# A fitted model's guesses for known or invented materials (not calculations)

[ML-r²SCAN] Y4Sb3 (I-43d): Young's modulus = 90 GPa